Surrogate-model predictions

surrogate r²SCAN+rVV10 gives cubic ScAs(100) on a cubic ScNi₂(100) substrate a work of interfacial separation of 2.21 J/m2. surrogate r²SCAN+rVV10 gives P63/mmc Ru(0001) on R-3m B13C2(0001) a work of interfacial separation of 3.93 J/m2. surrogate r²SCAN+rVV10 predicts that P63/mmc Co(0001) on P42/nmc ZrO2(001) (remark: this method failed a lab check: work of separation) has a work of interfacial separation of 1.4 J/m2. surrogate r²SCAN+rVV10 gives cubic Au(100) on a cubic TiW(110) [bcc (110)] substrate a work of interfacial separation of 4.1 J/m2. surrogate r²SCAN+rVV10 predicts that hexagonal FeSn(0001) on a cubic MgSe(100) substrate (remark: this method failed a lab check: work of separation) has a work of interfacial separation of 0.95 J/m2. surrogate r²SCAN+rVV10 gives tetragonal AgInS₂(101) on a tetragonal AgGaSe₂(101) substrate a work of interfacial separation of 0.83 J/m2. surrogate r²SCAN+rVV10 predicts that rhombohedral InSe(0001) on a trigonal BaZnO₂(101̄0) substrate has a work of interfacial separation of 0.38 J/m2. surrogate r²SCAN+rVV10 gives tetragonal Zr₅Te₄(110) on a tetragonal Mo₂B(001) substrate a work of interfacial separation of 2.13 J/m2. surrogate r²SCAN+rVV10 gives monoclinic NbAs₂(201̄) on a HfO₂(100) (Pca2₁) substrate (remark: this method failed a lab check: work of separation) a work of interfacial separation of 1.02 J/m2. surrogate r²SCAN+rVV10 predicts that rhombohedral LiRhO₂(101̄4) on a cubic InP(110) substrate has a work of interfacial separation of 1.46 J/m2. surrogate r²SCAN+rVV10 predicts that cubic TiRe(110) on a cubic RbI(110) substrate (remark: this method failed a lab check: work of separation) has a work of interfacial separation of 0.69 J/m2. surrogate r²SCAN+rVV10 predicts that tetragonal Cr₅B₃(001) on a cubic K(111) substrate has a work of interfacial separation of 1.49 J/m2.